Estimated by a model fitted to DFT

When Al incorporated on the Si sublattice next to Au incorporated on the Si sublattice in 4H-SiC is calculated with estimated HSE06 (remark: shallow levels aren't counted), the charge-state transition level (-1/-2) referenced to the VBM is 1.27 eV.
We ran estimated HSE06 on Na incorporated on the Ca sublattice next to Cu in an interstitial position in cubic CaF2 (remark: shallow levels aren't counted) and found that its charge-state transition level (0/-2) under the CBM is 1.08 eV.
When P incorporated on the N sublattice next to Y incorporated on the Ga sublattice in GaN is calculated with ML-HSE06, the binding energy for P(N)^0 + Y(Ga)^0 ⇌ (P(N)–Y(Ga))^0 (energy released on pairing) is -0.44 eV.
We ran surrogate r2SCAN on Sn migration by the vacancy mechanism in TaN [P-6m2] (WC-type, on N's site, paired with a vacancy of N) and found that its migration barrier is 5.18 eV.